Estimates, from a fitted model

Columns: ML-estimated elastic constant C44 [GPa]; ML-estimated highest phonon frequency [cm⁻¹]; ML-estimated average volume per atom [Å³]; ML-estimated shear modulus [GPa]; ML-estimated Debye temperature [K]
Nb$_{0.765}$F$_{0.01}$H$_{1.99}$: 40 1697 7.52 50 479
Mg$_{0.79}$Sr$_{0.21}$O: 100 583 11.17 90 675
YNiV: 31 255 17.85 27 247
ErMn9Ge7: 69 333 14.57 76 439
Cu$_{3}$FeP$_{2}$O$_{9}$: 48 1114 11.10 43 436
Na$_{4}$Zr$_{3}$Ge$_{4}$Se$_{6}$S$_{10}$: 15 417 24.1 15 228
Pa$\bar{3}$ IrSn$_{0.4}$Se$_{1.6}$: 69 252 18.88 69 285
HgGa$_{2}$Te$_{4}$: 26 215 31.0 18 178
MgN: 73 882 11.30 77 710
Co$_{0.47}$Pd$_{0.53}$: 100 232 13.18 69 354
FCl: 3.9 644 20.0 4.9 167
Nb$_{3}$Sb$_{7}$: 75 254 22.7 70 325
La$_{0.48}$Y$_{0.52}$: 19 130 34.7 18 175
YNi$_{2}$B$_{2}$N: 80 962 10.72 90 508
Co2.51Cu0.49O4: 69 677 9.40 62 470
NdTaTiSiO$_{8}$: 59 1040 12.74 68 465